Estimated by a model fitted to DFT

crystal  functional  remark  work of separation [J m-2]
Pm-3m HoHg(100) on I41/a SrMoO4(112)  surrogate r2SCAN+rVV10  this method failed a lab check: work of separation  2.3
ThGe(100)/YZn(110) interface  surrogate r2SCAN+rVV10  -  1.9